trigonal Pa$_{2}$Al$_{5}$Zn$_{3}$Au(11$\bar{2}$0) surface (P3m1); ML-RPBE; RPBE adsorption energy of H: -0.3 eV
tetragonal V$_{5}$FeSbPtSe$_{7}$(1 1 2) surface (P$\bar{4}$m2); ML-RPBE; RPBE adsorption energy of H: -0.2 eV